These calculated values have been blurred a little, so none is exact.

Modelling Be replacing Al or Ga at the interface of Al0.25Ga0.75N grown on GaN(0001) (2D concentration of 2.85×10¹⁴ atoms per cm²) with approximate r2SCAN meta-GGA, one finds that the E_seg (relative to bulk GaN) is 0.02 eV.
For ZrRu on AlGaN2(0001) (remark: this method failed its lab check), the hole Schottky barrier expected from approximate r2SCAN with HSE06 band edges is 2.7 eV.
Approximate r2SCAN with HSE06 band edges | Zr2Rh/H-terminated diamond(111) (remark: this method failed its lab check) | electron Schottky barrier | 4.28 eV
The approximate r2SCAN+rVV10 with HSE06 band edges result for the conduction-band offset (WSi2N4 minus In2Se3-tet) of the WSi2N4/In2Se3-tet vdW heterojunction is about 1.21 eV.
We consider a crystalline gold/a-ZrO2 gate stack, with 7 O/nm² at the interface (remark: a learned potential made the glass; doubtful), for which the approximate r2SCAN with HSE06 band edges hole Schottky barrier is 0.67 eV.
Here the ΔE relative to the closest pair (lowest found, q = +1, d = 4.5 Å) for P incorporated on the N sublattice neighboring S incorporated on the N sublattice in GaN is given by approximate r2SCAN meta-GGA as about -0.2 eV.
Property: donor ionization energy (+1/0); system: Sc incorporated on the Hf sublattice neighboring Si incorporated on the Hf sublattice in HfO2 (Pca21) (remark: the host may rearrange around Sc_Hf–Si_Hf(+1)); approximate HSE06 hybrid DFT value: 5.44 eV.
Checked the approximate HSE06 hybrid DFT Eb (isolated defects minus complex) for Fermi energy at the conduction band edge for C incorporated on the N sublattice neighboring Fe incorporated on the Ga sublattice in GaN and got about -0.4 eV.
For the conduction-band offset (Si0.90625Sn0.09375 minus Si0.34375Ge0.65625) for Si1−xGex (x = 0.65625)/Si1−xSnx (x = 0.09375), pseudomorphic on Ge(001), the approximate HSE06 + spin-orbit coupling value is -0.29 eV.
